Estimates for ideal, clean interfaces

ML-predicted r2SCAN+rVV10 gives a Cu3Sn(001)/Co2Al9(101) junction an interfacial work of separation of 2.14 J/m2.